Machine-learning estimates, not calculations

Crystal; Space group; Case; Theory; Result
polar orthorhombic HfO2; -; C_Hf substitutional defect adjacent to a single Na interstitial; surrogate HSE06; binding energy (positive if they attract) (C_Hf(0) + Na_i(+1) → C_Hf–Na_i(+1)) 1.11 eV
4H-SiC; P63mc; complex of Cl substituting for C and substitutional S on the C site at nearest-neighbour separation; estimated HSE06; binding energy for Cl_C(-1) + S_C(0) → Cl_C–S_C(-1) 0.51 eV